Output of a DFT surrogate for real and hypothetical materials:

F-43m GaAs (110) covered by P63/mmc Ti2AlN (0001) by ML-r2SCAN+rVV10 (remark: this method failed a lab check) → work of separation 3.1 J/m^2
R-3c Cr2O3 (0001) covered by I4/mmm Na4OI2 (001) by ML-r2SCAN+rVV10 (remark: this method failed a lab check) → work of separation 0.7 J/m^2
Im-3m W (110) covered by Fm-3m NaI (100), coincidence cell 2 by ML-r2SCAN+rVV10 (remark: this method failed a lab check) → work of separation 0.8 J/m^2
I4/mmm SrGa4(101) on P42/mnm ZnF2(100) by ML-r2SCAN+rVV10 (remark: this method failed a lab check) → work of separation 1.1 J/m^2
Pm-3m BaSnO3 (100) covered by Fdd2 Ag2O3 (010) by ML-r2SCAN+rVV10 (remark: this method failed a lab check) → work of separation 1.7 J/m^2
P4/nmm BaHBr (001) covered by Pm-3m MgAg (100) by ML-r2SCAN+rVV10 (remark: this method failed a lab check) → work of separation 0.4 J/m^2
I4/mmm Y2BiO2(001) on Fm-3m NaH(100) by ML-r2SCAN+rVV10 (remark: this method failed a lab check) → work of separation 0.7 J/m^2
P-4m2 Ga2AsP (001) [zincblende (100)] covered by I4/mmm Ca4Sb2O (001) by ML-r2SCAN+rVV10 (remark: this method failed a lab check) → work of separation 0.9 J/m^2